Surrogate-model predictions for materials that may not exist (not simulated directly)

ML-DFT (r2SCAN) run on interface between largely disordered BeTi and a-HfO2 (remark: a learned potential made the glass) finished: unrelaxed work of separation = 4.11 J/m²
ML-r²SCAN+rVV10 run on P31.2Zr2O36.8N30.1 glass (remark: a learned potential made the glass) finished: density = 2.97 g/cm³
ML-DFT (r2SCAN) run on Ra3Sr2Ca4S9 (Cc) finished: electronic permittivity by r2SCAN = 4.57
ML-DFT (r2SCAN) run on Mg5Pt11Si2 (P4/mmm), (115) surface finished: work function = 4.83 eV
ML-DFT (r2SCAN) run on Al1 Au1 C2 Nb4 (P-1) finished: plasma frequency = 3.10 eV
ML-r²SCAN+rVV10 run on Al1 Pt2 Zr1(114) slab (I4/mmm) finished: surface energy = 1.89 J/m2
ML-DFT (r2SCAN) run on Be1 Se2 Sr1(101) slab (Pnma) finished: ionization energy = 5.04 eV
ML-RPBE run on O6 Pr1 Rb1 Sr2(011) slab (C2/m) finished: adsorption energy of H by RPBE = -0.37 eV
ML-DFT (r2SCAN) run on Co1 In5 Tm1 (P4/mmm) finished: phonon-limited resistivity at 300 K = 13.6 μΩ cm
ML-DFT (r2SCAN) run on Li3Ca10H3C15 (Pmm2) (remark: without LO-TO splitting) finished: top optical phonon = 2016 cm-1
ML-r²SCAN+rVV10 run on ordered Mg0.75Cd0.25O(110) slab (Pmn21) finished: ionization energy = 5.77 eV
ML-hybrid DFT (HSE06) run on Hg1 O7 P2 Zn1(100) slab (P2/m), from the bulk band edges finished: ionization energy = 8.48 eV
ML-DFT (r2SCAN) run on ScPt/InGaP2(110) metal-semiconductor junction finished: interface energy = 0.16 J/m²
ML-r²SCAN+rVV10 run on Cl6 In1 Na5 (C2/m), temperature: 300 finished: mean lattice thermal conductivity with one isotope of each element at 300 K by the Boltzmann equation in r2SCAN = 0.97 W/(m K)
an ML model of the study of a defect (r²SCAN, against HSE06's band edges) run on alpha-bismuth niobate, sodium interstitial defect (remark: further charges may be stable) finished: defect's formation energy in mid-gap, under the growth that favours it = 1.09 eV
ML-DFT (r2SCAN) run on Ga1 La2 Sb1 (R3m) finished: plasma frequency = 1.67 eV
ML-DFT (r2SCAN) run on Re in Cu at 900 K finished: free energy of segregation to grain boundaries = -0.26 eV
ML-DFT (r2SCAN) run on Ag2 O4 Y1 (C2/c) finished: hole mass = 7.4 m_e
ML-DFT (r2SCAN) run on ordered NiTe0.5S0.5 (Fmmm) finished: energy of formation = -0.26 eV/atom
ML-DFT (r2SCAN) run on interface between Sc and a-ZrO2 (remark: a learned potential made the glass; this method failed a lab check) finished: effective work function = 3.59 eV
ML-DFT (r2SCAN) run on Ba3 Ni2 Sr3 Zn4(041) slab (Cmcm) finished: surface energy = 0.43 J/m2
ML-HSE06 + spin-orbit coupling run on interface of Ga0.4375Al0.5625As with HgSe, pseudomorphic on GaSb(001) (remark: this method failed a lab check) finished: electron barrier from the first layer into the second = -1.19 eV
ML-hybrid DFT (HSE06) run on Ag1 K1 Pu1 Se3 (Cmcm), fluorine incorporated on the selenium sublattice (remark: further charges may be stable) finished: transition level above valence band (+1/0) = 0.86 eV
ML-r²SCAN+rVV10 run on Gd1 K3 P2 (Ibam) finished: shear modulus = 10.2 GPa